Surrogate-model predictions

Crystal, Space group, System, Theory, Remark, Result
diamond-cubic Ge, -, complex formed by a Ge vacancy and Zn on a lattice site (V_Ge–Zn_Ge), surrogate HSE06, shallow levels aren't counted, transition level above valence band (0/-1) 0.06 eV
wurtzite AlN, P63mc, Sc on Al's site next to interstitial Be, estimated HSE06, shallow levels aren't counted, transition level above valence band (+2/0) 3.75 eV
monoclinic ZrO2, -, complex formed by N in an interstitial position and Hf incorporated on the Zr sublattice (N_i–Hf_Zr), estimated HSE06, shallow levels aren't counted, transition level above valence band (+2/+1) 2.04 eV
HfSiO4, I41/amd, N on O's site next to Sn on Si's site, ML-estimated HSE06, shallow levels aren't counted, transition level above valence band (+3/+2) 1.1 eV
4H-SiC, -, complex formed by Sb incorporated on the C sublattice and a C antisite on the Si site (Sb_C–C_Si), surrogate HSE06, shallow levels aren't counted, transition level above valence band (+1/0) 2.98 eV
bixbyite In2O3, "Ia-3, no. 206", complex formed by Mn in an interstitial position and Cl incorporated on the O sublattice (Mn_i–Cl_O), ML-HSE06, shallow levels aren't counted, transition level above valence band (+4/+3) 0.95 eV
monoclinic HfO2, P21/c, "interstitial N next to interstitial vanadium (V, which isn't a vacancy)", surrogate HSE06, shallow levels aren't counted, transition level above valence band (+5/+4) 1.08 eV
zinc-blende GaAs, F-43m, vacancy of As next to interstitial K, ML-estimated HSE06, shallow levels aren't counted, transition level above valence band (0/-2) 1.27 eV
diamond cubic Si, "Fd-3m, no. 227", complex formed by Be in an interstitial position and Cr on a lattice site (Be_i–Cr_Si), ML-estimated HSE06, shallow levels aren't counted, transition level above valence band (+2/+1) 0.55 eV
bixbyite Y2O3, -, complex formed by vanadium in an interstitial position and an Y vacancy, surrogate HSE06, shallow levels aren't counted, transition level above valence band (0/-1) 3.39 eV
bixbyite Sc2O3, -, complex formed by H in an interstitial position and Fe incorporated on the Sc sublattice (H_i–Fe_Sc), surrogate HSE06, shallow levels aren't counted, transition level above valence band (+1/0) 2.67 eV
InGaZnO4, P2/m, "O on Ga's site next to a vacancy of In, an ordered alloy", surrogate HSE06, shallow levels aren't counted, transition level above valence band (+2/+1) 0.67 eV
anatase TiO2, -, complex formed by Na in an interstitial position and F in an interstitial position (Na_i–F_i), ML-estimated HSE06, shallow levels aren't counted, transition level above valence band (+1/0) 1.01 eV
ceria (CeO2), Fm-3m, "N on O's site next to interstitial vanadium (V, which isn't a vacancy)", surrogate HSE06, shallow levels aren't counted, transition level above valence band (+4/+3) 1.15 eV
alpha-Al2O3, "R-3c, no. 167", complex formed by Y incorporated on the Al sublattice and Sc incorporated on the Al sublattice (Y_Al–Sc_Al), ML-estimated HSE06, shallow levels aren't counted, transition level above valence band (0/-2) 7.63 eV
alpha-quartz SiO2, -, complex formed by Y incorporated on the Si sublattice and Mg incorporated on the Si sublattice (Y_Si–Mg_Si), ML-predicted HSE06, shallow levels aren't counted, transition level above valence band (-2/-3) 4.96 eV
BN, F-43m, O on N's site next to Sb on B's site, ML-predicted HSE06, shallow levels aren't counted, transition level above valence band (+2/+1) 2.19 eV
zinc-blende AlAs, -, complex formed by C in an interstitial position and N incorporated on the As sublattice (C_i–N_As), ML-estimated HSE06, shallow levels aren't counted, transition level above valence band (+2/+1) 0.29 eV
HfZrO4, "Pc, no. 7", "complex formed by a Zr antisite on the Hf site and Ta incorporated on the Zr sublattice (Zr_Hf–Ta_Zr), ordered alloy phase", estimated HSE06, shallow levels aren't counted, transition level above valence band (-1/-3) 5.21 eV
zinc-blende SiGe, -, "complex formed by H in an interstitial position and vanadium incorporated on the Si sublattice, ordered alloy phase", ML-estimated HSE06, shallow levels aren't counted, transition level above valence band (0/-1) 0.86 eV
cubic diamond (C), -, complex formed by a C self-interstitial and Ti on a lattice site (C_i–Ti_C), ML-HSE06, shallow levels aren't counted, transition level above valence band (+1/0) 1.15 eV
hexagonal La2O3, -, complex formed by Sn incorporated on the La sublattice and C incorporated on the La sublattice (Sn_La–C_La), ML-estimated HSE06, shallow levels aren't counted, transition level above valence band (+4/+3) 0.42 eV
wurtzite GaN, -, complex formed by Mn in an interstitial position and Fe incorporated on the Ga sublattice (Mn_i–Fe_Ga), estimated HSE06, shallow levels aren't counted, transition level above valence band (+2/+1) 1.36 eV
beta-Si3N4, "P63/m, no. 176", complex formed by O in an interstitial position and Ca incorporated on the Si sublattice (O_i–Ca_Si), ML-predicted HSE06, shallow levels aren't counted, transition level above valence band (+2/+1) 0.01 eV